- monoclinic Cr<sub>2</sub>GeTe [C2/c]: ML-r²SCAN plasma frequency 1.9 eV